AlTl2AsSe3(31-1) slab (Cm) / ML-r2SCAN+rVV10 / surface formation energy 0.37 J/m2
CoCsSe2(0001) slab (P-3m1) / ML-r²SCAN / surface formation energy 0.32 J/m2
Sr3InP3 (P63/m), (0001) surface / ML-r²SCAN / surface formation energy 0.48 J/m2
InAu2BaS4(001) slab (I222) / ML-r2SCAN+rVV10 / surface formation energy 0.45 J/m2
La3SbO3(11-2) slab (C2/m) / ML-r²SCAN / surface formation energy 0.70 J/m2
Al8Pt2C7 (R-3m), (01-12) surface / ML-r²SCAN / surface formation energy 1.47 J/m2
Ti8C3N4(100) slab (C2/m) / ML-r²SCAN / surface formation energy 1.79 J/m2
YLa2Cs3Se6(10-1) slab (C2/m) / ML-r2SCAN+rVV10 / surface formation energy 0.41 J/m2
FeSnW2B3(111) slab (Cmcm) / ML-r²SCAN / surface formation energy 1.62 J/m2
iridium(IV) iodide (IrI4) (C2/m), (301) facet / ML-r2SCAN+rVV10 / surface formation energy 0.22 J/m2
Mg3Hg3CsGeAs3S12(02-21) slab (R3) / ML-r2SCAN+rVV10 / surface formation energy 0.50 J/m2
BaKSb2O6(210) slab (Fm-3m) / ML-r2SCAN+rVV10 / surface formation energy 1.00 J/m2
ScBiTeO6(0001) slab (P-31c) / ML-r2SCAN+rVV10 / surface formation energy 0.88 J/m2
ZnCr2O4 (Pmmn), (201) surface / ML-r2SCAN+U / surface formation energy 1.76 J/m2
PrGeSi(112) slab (Imma) / ML-r²SCAN / surface formation energy 0.64 J/m2
Sr2PbMg2Se5(221) slab (C2) / ML-r²SCAN / surface formation energy 0.44 J/m2